Properties predicted by machine learning for possibly hypothetical materials.

According to ML-r2SCAN meta-GGA, the mercury zinc tin oxide HgZnSnO₄ (P4₁22, tetragonal) has a mean electron mass of 0.184 electron masses. At the ML-r2SCAN meta-GGA level, GdZnPO (P1̄, triclinic) shows a mean electron mass of 0.87 electron masses.